Be3 Cd4 Se16 Zn9 [No. 5], temperature: 300 K; ML-r2SCAN+rVV10; phonon thermal conductivity of the isotopically pure crystal 5.6 W m⁻¹ K⁻¹
Cd2 In2 Te5 [No. 25], temperature: 300 K; ML-r2SCAN; phonon thermal conductivity of the isotopically pure crystal 1.87 W m⁻¹ K⁻¹
Ge4Se3S [R3m]; ML-r2SCAN; directionally averaged lattice thermal conductivity κ_l at 300 K for a monoisotopic composition (Peierls–Boltzmann equation, r2SCAN) 3.5 W m⁻¹ K⁻¹
As1 La3 Te3 [No. 11]; ML-r2SCAN; directionally averaged lattice thermal conductivity κ_l at 300 K for a monoisotopic composition (Peierls–Boltzmann equation, r2SCAN) 2.24 W m⁻¹ K⁻¹
Ag2 In1 O4 Y1 [No. 164], temperature: 300 K; ML-r2SCAN+rVV10; phonon thermal conductivity of the isotopically pure crystal 13.4 W m⁻¹ K⁻¹
Ba6 Cr3 O18 Sn2 Ti1 [No. 1], temperature: 300 K; ML-r2SCAN+U; phonon thermal conductivity of the isotopically pure crystal 4.2 W m⁻¹ K⁻¹
B1 Ba1 Bi1 S4 [No. 11]; ML-r2SCAN; directionally averaged lattice thermal conductivity κ_l at 300 K for a monoisotopic composition (Peierls–Boltzmann equation, r2SCAN) 0.93 W m⁻¹ K⁻¹
Cs1 F5 Ni1 [No. 111]; ML-r2SCAN; directionally averaged lattice thermal conductivity κ_l at 300 K for a monoisotopic composition (Peierls–Boltzmann equation, r2SCAN) 0.82 W m⁻¹ K⁻¹
S1 Se2 Sr2 Te1 Zn2 [No. 9]; ML-r2SCAN; directionally averaged lattice thermal conductivity κ_l at 300 K for a monoisotopic composition (Peierls–Boltzmann equation, r2SCAN) 1.09 W m⁻¹ K⁻¹
Ga1 O11 P2 Re1 Sb1 [No. 5], temperature: 300; ML-r2SCAN; directionally averaged lattice thermal conductivity κ_l at 300 K for a monoisotopic composition (Peierls–Boltzmann equation, r2SCAN) 1.70 W m⁻¹ K⁻¹
Cr3 O8 Pa3 Se4 [No. 109], temperature: 300 K; ML-r2SCAN; phonon thermal conductivity of the isotopically pure crystal 7.1 W m⁻¹ K⁻¹
Nb2 O4 V1 [No. 166], temperature: 300 K; ML-r2SCAN; phonon thermal conductivity of the isotopically pure crystal 28.4 W m⁻¹ K⁻¹
O5 Te1 V1 [No. 62], temperature: 300 K; ML-r2SCAN+U; phonon thermal conductivity of the isotopically pure crystal 4.3 W m⁻¹ K⁻¹
Be1 In2 O4 [No. 14], temperature: 300; ML-r2SCAN; directionally averaged lattice thermal conductivity κ_l at 300 K for a monoisotopic composition (Peierls–Boltzmann equation, r2SCAN) 4.7 W m⁻¹ K⁻¹
Co1 Cu1 S2 [No. 166]; ML-r2SCAN+D4; directionally averaged lattice thermal conductivity κ_l at 300 K for a monoisotopic composition (Peierls–Boltzmann equation, r2SCAN) 34 W m⁻¹ K⁻¹
Hf8 Mg2 O19 Ta1 [No. 44], temperature: 300; ML-r2SCAN; directionally averaged lattice thermal conductivity κ_l at 300 K for a monoisotopic composition (Peierls–Boltzmann equation, r2SCAN) 5.8 W m⁻¹ K⁻¹
In1 S6 Sc1 Zn3 [No. 146], temperature: 300 K; ML-r2SCAN+rVV10; phonon thermal conductivity of the isotopically pure crystal 5.5 W m⁻¹ K⁻¹
Ba4 Mg1 O12 Sr1 Te2 [No. 6]; ML-r2SCAN; directionally averaged lattice thermal conductivity κ_l at 300 K for a monoisotopic composition (Peierls–Boltzmann equation, r2SCAN) 1.80 W m⁻¹ K⁻¹
Ca1 Pb4 S5 [No. 139], temperature: 300; ML-r2SCAN+rVV10; directionally averaged lattice thermal conductivity κ_l at 300 K for a monoisotopic composition (Peierls–Boltzmann equation, r2SCAN) 1.74 W m⁻¹ K⁻¹
As2 Cu2 S7 [No. 15], temperature: 300 K; ML-r2SCAN; phonon thermal conductivity of the isotopically pure crystal 1.38 W m⁻¹ K⁻¹
Bi1 La1 Ni1 [No. 216], temperature: 300 K; ML-r2SCAN; phonon thermal conductivity of the isotopically pure crystal 3.06 W m⁻¹ K⁻¹
Ba1 C2 Ca1 O10 Pt2 [No. 8], temperature: 300 K; ML-r2SCAN; phonon thermal conductivity of the isotopically pure crystal 2.52 W m⁻¹ K⁻¹
C15H12Cl2O2 [No. 2]; ML-r2SCAN; directionally averaged lattice thermal conductivity κ_l at 300 K for a monoisotopic composition (Peierls–Boltzmann equation, r2SCAN) 1.39 W m⁻¹ K⁻¹
Ir1 S6 Sc3 [No. 43], temperature: 300 K; ML-r2SCAN+rVV10; phonon thermal conductivity of the isotopically pure crystal 4.5 W m⁻¹ K⁻¹
Sc2CoGeS6 [P21/c], at 300 K; ML-r2SCAN; phonon thermal conductivity of the isotopically pure crystal 2.35 W m⁻¹ K⁻¹
H6 Li1 Na1 O6 Zn2 [No. 106], temperature: 300 K; ML-r2SCAN; phonon thermal conductivity of the isotopically pure crystal 1.83 W m⁻¹ K⁻¹
Na2Se (sodium selenide) [No. 225], temperature: 300 K; ML-r2SCAN; phonon thermal conductivity of the isotopically pure crystal 5.3 W m⁻¹ K⁻¹
Al1 Cr1 O3 [No. 148], temperature: 300 K; ML-r2SCAN+rVV10; phonon thermal conductivity of the isotopically pure crystal 34 W m⁻¹ K⁻¹
Cr3 Cu1 O8 [No. 12], temperature: 300 K; ML-r2SCAN+U; phonon thermal conductivity of the isotopically pure crystal 3.5 W m⁻¹ K⁻¹
Li3Nb3MoAu4Ge4 [R3m], temperature: 300; ML-r2SCAN; directionally averaged lattice thermal conductivity κ_l at 300 K for a monoisotopic composition (Peierls–Boltzmann equation, r2SCAN) 7.3 W m⁻¹ K⁻¹
K10 P3 Rb5 Sb6 Sn3 [No. 9], temperature: 300; ML-r2SCAN+rVV10; directionally averaged lattice thermal conductivity κ_l at 300 K for a monoisotopic composition (Peierls–Boltzmann equation, r2SCAN) 0.311 W m⁻¹ K⁻¹
O14 Ru1 Si3 Sr4 [No. 155], temperature: 300 K; ML-r2SCAN; phonon thermal conductivity of the isotopically pure crystal 1.32 W m⁻¹ K⁻¹